Predictions of a model fitted to DFT:

Formula & Space group & Functional & Imaginary part of the interband dielectric function at 0.75 eV \\
\hline
Sc1 Ti1 Tl2 & P212121, no. 19 & ML-r2SCAN & 40.7 \\
Ag1 Ga3 Pt2 Y3 & P-62m, no. 189 & ML-r2SCAN & 25.3 \\
Ga1 Mn1 Rh1 & F-43m, no. 216 & ML-r2SCAN & 31.0 \\
Ir1 Mo1 Nb1 Rh1 & Pmmm, no. 47 & ML-r2SCAN & 24.2 \\
Co5 Ni1 Te8 & F-43m, no. 216 & ML-r2SCAN+rVV10 & 30.3 \\
Ca1 Ga1 Ir2 & R-3m, no. 166 & ML-r2SCAN & 57 \\
Ca3 Cd3 Co1 Li3 Ru2 & Cm, no. 8 & ML-r2SCAN & 42.4 \\
Cu4 In1 Mg1 O1 Th3 & Ibam, no. 72 & ML-r2SCAN & 48.0 \\
Mg9Zn3Ag2Sb4 & Cmmm & ML-r2SCAN & 24.8 \\
Ni1 Pd1 Pt3 Rh3 & P21212, no. 18 & ML-r2SCAN & 108 \\
Ir2NbGa & I4/mmm & ML-r2SCAN & 27.8 \\
Cd2 Hf1 Ni9 Pt4 Sb2 & P4/mmm, no. 123 & ML-r2SCAN & 58 \\